Estimated by a model fitted to DFT

## Ti2GaN(0001) (P63/mmc) on a palladium monosilicide (111) (Pnma) substrate
ML-r2SCAN+rVV10 results
work of separation: 4.4 J/m²

## antimony(0001) on a magnesium tungstate (010) (wolframite structure) substrate
ML-r2SCAN+rVV10 results
remark: this method failed a lab check: a work of adhesion's change between two substrates
work of separation: 0.31 J/m²

## barium calcium tungstate (110) (I4/m) on a NbRuSb(100) (F-43m) substrate
ML-r2SCAN+rVV10 results
work of separation: 1.57 J/m²

## P-31c Ti3O(0001) on P-62m TaN(10-10)
ML-r2SCAN+rVV10 results
work of separation: 6.36 J/m²

## Fm-3m LaTe(100) on P42/mnm IrO2(101)
ML-r2SCAN+rVV10 results
work of separation: 2.97 J/m²

## beryllium(0001) on a rhenium trioxide (110) (rhenium trioxide structure) substrate
ML-r2SCAN+rVV10 results
remark: this method has passed no lab check, and failed one on pairs that react
work of separation: 2.01 J/m²

## manganese sulfide (100) (Fm-3m) on a Sb2Te2Se(0001) (R-3m) substrate
ML-r2SCAN+rVV10 results
work of separation: 0.39 J/m²

## nickel antimonide (10-10) (P63/mmc) on a cobalt(10-10) (P63/mmc) substrate
ML-r2SCAN+rVV10 results
work of separation: 2.76 J/m²

## Pm-3m TbHg(111) on Pm-3m Ti3InN(111)
ML-r2SCAN+rVV10 results
work of separation: 2.83 J/m²

## gallium borate (10-11) (R-3c) on a strontium fluoride (110) (Fm-3m) substrate
ML-r2SCAN+rVV10 results
work of separation: 0.64 J/m²

## actinium dihydride (111) (Fm-3m) on a lutetium(0001) (P63/mmc) substrate
ML-r2SCAN+rVV10 results
work of separation: 1.8 J/m²

## silicon diselenide (100) (Ibam) on a BaMg2Bi2(0001) (P-3m1) substrate
ML-r2SCAN+rVV10 results
work of separation: 0.2 J/m²